Approximate values from a learned model for materials that may not exist (not calculations).

When Ca1 Mn1 Te2 (R-3m) is calculated with ML-HSEsol, the ε(0) is 18.

We ran ML-r2SCAN meta-GGA on Ba(IO3)2 (Fdd2) and found that its ε(0) is 9.

We ran ML-r2SCAN meta-GGA on ordered NbAl0.5Ga0.5O4 (Fmmm) and found that its ε(0) is 37.

When monoclinic zinc tungstate is calculated with ML-r2SCANh, the ε(0) is 17.

We ran ML-r2SCAN meta-GGA on Rb2Pd(BrO3)6 (P-3) and found that its ε(0) is 7.

We ran ML-r2SCAN meta-GGA on Ca5 O21 Tm8 Zn4 (Pm) and found that its ε(0) is 18.

When RbF·Cl2O (Pnma) is calculated with ML-r2SCAN meta-GGA, the ε(0) is 7.

When Rb3BaLi4O8 (P21/c) is calculated with ML-r2SCAN and HSE06, the ε(0) is 9.

When C1 N1 O1 Sc1 Y2 (R-3m) is calculated with ML-r2SCAN meta-GGA, the ε(0) is 72.

We ran ML-r2SCAN+U and HSE06 on F4 Na1 W1 (Pbcn) and found that its ε(0) is 5.1.

When Bi4 F6 Mg3 O6 (R3) is calculated with ML-r2SCAN+U and HSE06, the ε(0) is 22.

We ran ML-r2SCAN+U and PBEsol+U on Rb2NaNbAg2OF9 (P-1) and found that its ε(0) is 9.